Estimates, from a fitted model

Columns: ML-estimated mean atomic volume [Å³/atom]; ML-estimated thermal conductivity [W/m·K]; ML-estimated Debye temperature [kelvins]
MnBiO, 18.7 5.3 173
Cs0.25Rb0.75GdCdS3, 27 1.07 208
K1.98Na0.02Mn3P4H4O12, 12.5 1.83 404
Ni0.8Pd0.2Sn, 17.3 46.2 285
CsHLa2N4O16 [P21/c, #14], 13.8 1.38 263
BaMoS6SrZn, 24 0.77 249
CsPrP4S12, 26 1.05 200
FeH6Na3O8, 10.2 1.74 378
Sm6BICl6O2, 24 0.88 218
CuH3NO4, 9.9 1.94 310
GdAl3P2H6O14, 9.1 2.89 606
MoSnRh2, 15.3 21.2 300
CaTi(AsO4)2, 12.8 2.86 467
Cr3H3Se2O2F3, 12.5 2.66 319
RbNiAs3O9, 14.7 2.74 356
ScGe12, 20 17.0 336
Y2Sn(PSe4)2(P2Se7) [P21212, #18], 27 1.16 181
Sr3YbB3O9, 12.6 3.02 437
CoCs2Cr3S8, 23 1.35 252
Ag2RbDyF6 [P21/c, #14], 16.4 0.71 225
BaCrH2O5, 12.8 1.75 280
Na3Ca2.8Ba0.2AlP4, 24 2.07 362
Rb2CuF4, 17.2 1.46 251
Ca3Nd4O9, 15.1 1.84 401